# Approximate values from a learned model for materials that may not exist (not simulated directly)

We ran ML-r2SCAN+rVV10 on a neutral missing Si atom (V$_{\mathrm{Si}}$) in monoclinic Li$_{5}$SiP$_{3}$ [Cc] (μ_Si at the Si-rich limit) and found that its formation enthalpy is 2.33 eV.
When amorphous SiO2/HfO2 with an oxide layer of 75% Sn and 25% Ce is calculated with ML-r2SCAN meta-GGA (remark: a learned potential made the glass; this method failed a lab check; the HfO2 is largely crystalline), the threshold voltage shift is -0.168 V.
We ran ML-r2SCAN+rVV10 on rhombohedral BaCeAs$_{2}$ [R-3m] and found that its mean κ$_{lat}$ at room temperature with no phonon–isotope scattering (r2SCAN phonon BTE) is 8.0 W m⁻¹ K⁻¹.
When tetragonal Sr$_{2}$Zr$_{2}$FeRh$_{3}$ [I4/mmm] is calculated with ML-r2SCAN meta-GGA, the ΔH$_{f}$ is -0.42 eV per atom.
When PbI$_{2}$ monolayer/Re(10-10) is calculated with ML-r2SCAN+rVV10 with HSE06 band edges (remark: this method failed a lab check), the Schottky barrier to the conduction band is -0.14 eV.
When α-In$_{2}$Se$_{3}$ monolayer (tetrahedral In down)/VSe$_{2}$ is calculated with ML-r2SCAN+rVV10, the rigid work of separation is 0.24 J/m2.
When RuAl(110) deposited on corundum-structured Ga$_{2}$O$_{3}$(01−12) is calculated with ML-r2SCAN+rVV10 (remark: this method failed a lab check), the interface separation energy is 1.92 J/m2.
We ran an ML model of a learned potential on a-As$_{73}$Ge$_{11}$Se$_{16}$ and found that its density ρ is 4.58 g/cm^3.
We ran ML-r2SCAN+rVV10 with HSE06 band edges on Mg$_{2}$Sn(111) with a NiSi$_{2}$(111) overlayer (remark: this method failed a lab check) and found that its Schottky barrier to the conduction band is 0.03 eV.
We ran ML-r2SCAN+U on ScCr2Ti3(PO4)6 [P1] and found that its hole eff. mass is 33 m0.
When a tetragonal Mn$_{3}$Ta$_{2}$O$_{8}$(100) slab [I4$_{1}$/a] is calculated with ML-r2SCAN+U, the ionization energy is 5.04 eV.
We ran ML-r2SCAN+rVV10 on the (110) surface of CaLa2Sb2 [I4/mmm] and found that its E$_{vac}$ − E$_{F}$ is 3.08 eV.
When an orthorhombic UIrC$_{2}$(110) slab [Pnma] is calculated with ML-r2SCAN meta-GGA, the E$_{vac}$ − E$_{F}$ is 3.74 eV.
When PtTe2 on Ge(001) is calculated with ML-r2SCAN meta-GGA, the interfacial energy γ is 0.60 J/m2.
When the (010) surface of Rb2SiAs2 [Ibam] is calculated with ML-r2SCAN meta-GGA, the ionization energy is 2.40 eV.
We ran ML-r2SCAN meta-GGA on Y as a dilute alloying solute in hexagonal Zr [P6$_{3}$/mmc] and found that its enthalpy of dissolution of the solute from its elemental form is 0.35 eV.